# Approximate values from a learned model for materials that may not exist (not simulated directly)

formula, symmetry, method, highest LO phonon frequency at Γ [cm-1]
Ca2Be3Se2S3, P-1, ML-r²SCAN, 651
BaAgCuGeS4, C2, ML-r²SCAN+rVV10, 415
RaPb2BrF5, P4/nmm, ML-r²SCAN, 390
CaAsF5, P-1, ML-r²SCAN, 642
InSbSeF7, I-42d, ML-r²SCAN, 629
MgBa5O6, C2/m, ML-r²SCAN, 504
MgBeTe2, P3m1, ML-r²SCAN, 446
RaAl4O7, P2/c, ML-r²SCAN, 989
Li2CdGeTe2S2, C2, ML-r²SCAN+rVV10, 417
Mn2In4Te2Se3S3, Pmn21, ML-r²SCAN+rVV10, 338
Y5Bi2P3Se15, Pna21, ML-r²SCAN+rVV10, 418
Lu2Cu2O5, Pbam, ML-r²SCAN, 699
UAl2O6, C2/c, ML-r²SCAN+rVV10, 950
Li2BO2(OH), Pnma, ML-r²SCAN, 3263
K2Mn3Te4, Cmc21, ML-r²SCAN+rVV10, 224
Li2ZnO2, Immm, ML-r²SCAN+U, 701
Ge6H12Li2O12I2, P-1, ML-r²SCAN+rVV10, 3637
RbAg2FeV2O8, P-3, ML-r²SCAN+U, 931
ordered AlAs0.75P0.25, P-43m, ML-r²SCAN, 436
Rb2Li2SiO4, P-1, ML-r²SCAN, 975
Ga2CS, I-42d, ML-r²SCAN, 739
La3AlO6, Cmc21, ML-r²SCAN, 745
MgGeAsSb, Cc, ML-r²SCAN, 306
BeAlGeN3, Cc, ML-r²SCAN, 954